Approximate values from a learned model (not simulated directly).

Formula, Space group, Theory, Integrated IR intensity (strongest peak) [km/mol]
Ca2ZnWO6, Fm-3m, ML-r2SCAN meta-GGA, 3963
ZnMoO5, Fm-3m, ML-r2SCAN meta-GGA, 3299
LiYS2, C2/c, ML-r2SCAN+rVV10 and r2SCAN, 659
MgNi2O3, C2, ML-r2SCAN meta-GGA, 774
RaLuAuSe3, Cmcm, ML-r2SCAN meta-GGA, 331
Mg7HgZn16S24, Pm, ML-r2SCAN+rVV10 and r2SCAN, 1193
K2Al3AgS6, P-1, ML-r2SCAN+rVV10 and r2SCAN, 738
ZnAl4O7, C2/c, ML-r2SCAN meta-GGA, 1159
NaTlCu2F8, Pmm2, ML-r2SCAN meta-GGA, 470
PrScO4, P21/c, ML-r2SCAN meta-GGA, 841
CsAlAs2O7, P21/c, ML-r2SCAN+U and HSE06, 959
Na2HgTePbO5, P-1, ML-r2SCAN meta-GGA, 978
K3SbO4, R3c, ML-r2SCAN+rVV10 and r2SCAN, 645
InGa3Ag4S8, P63/mmc, ML-r2SCAN meta-GGA, 1847
CsBaF3, Pnma, ML-r2SCAN meta-GGA, 199
Sr2Ac2O5, P21/c, ML-r2SCAN meta-GGA, 1138
Sr2Ca6YScW3O21, P21/c, ML-r2SCAN meta-GGA, 3175
BeZrO3, Cm, ML-r2SCAN meta-GGA, 810
MgSb2O4, C2/m, ML-r2SCAN+rVV10 and r2SCAN, 1345
RbLiSe, P4/nmm, ML-r2SCAN+rVV10 and r2SCAN, 302
CsYbF4, P-1, ML-r2SCAN and HSE06, 292
ZrZn2Se4NO14, C2/c, ML-r2SCAN+rVV10 and HSE06, 3038
MgHgSn2P4, I-4, ML-r2SCAN+rVV10 and r2SCAN, 989
SrB12H12, P31c, ML-r2SCAN meta-GGA, 1689